| compound | space group | system | method | remark | result |
|---|---|---|---|---|---|
| AgZn3GaS5 | P1 | point defect N_{S}, growth conditions most conducive to defect formation | ML-r²SCAN with HSE06 band edges | further charges may be stable | formation energy with Fermi level in mid gap 2.33 eV |
| amorphous Ba55Ta31Li14 oxide | - | - | ML-r²SCAN+rVV10 | a learned potential made the glass | density 6.07 g/cm³ |
| Li2MgPaS4 | I-4m2 | - | ML-DFT-HSE06 | - | estimated band gap 1.52 eV |
| K3VO3S | P2_1/m | point defect Fe_{K} | ML-DFT-HSE06 | further charges may be stable | transition level above valence band (+1/0) 2.73 eV |
| HfNbAl6 | P4/mmm | - | ML-DFT-r2SCAN | - | bulk modulus 126 GPa |
| ZnAl2HP4 | Pmc2_1 | - | ML-DFT-r2SCAN | - | electronic permittivity 7.79 |
| In0.4375Ga0.5625As/AlP heterostructure (substrate: GaSb(001)) | - | - | ML-HSE06 + spin-orbit coupling | this method failed a lab check | electron barrier from the first layer into the second 0.39 eV |
| As(01-12)/1L-SnS2 contact | - | - | ML-r²SCAN+rVV10 with HSE06 band edges | this method failed a lab check | electron barrier 0.22 eV |
| CuZn(110) on Li-ended LiAlO2(101) (γ-LiAlO2 structure) | - | - | ML-r²SCAN+rVV10 with HSE06 band edges | - | electron barrier 2.87 eV |
| Li17SnAs4PSe2 | R-3m | - | ML-DFT-HSE06 | - | estimated band gap 1.39 eV |
| (11-20) Cu6Bi surface | R-3 | - | ML-DFT-r2SCAN | - | work function 4.29 eV |
| Im-3m Mo(100) on Pm-3n V3Si(100) | - | - | ML-r²SCAN+rVV10 | this method failed a lab check | work of separation 5.68 J/m² |
| Ta2CrMn | Fm-3m | - | ML-DFT-r2SCAN | - | estimated band gap 0.00 eV |
| C49-TiSi2 on β-Ga2O3(-201) | - | - | ML-r²SCAN with HSE06 band edges | this method failed a lab check | electron barrier -0.14 eV |
| CeGaRe2Ni4O14 | Pnma | - | ML-DFT-r2SCAN | - | shear modulus 69 GPa |
| Cu5Si3 | P-3m1 | - | ML-DFT-r2SCAN | - | formation energy 0.08 eV per atom |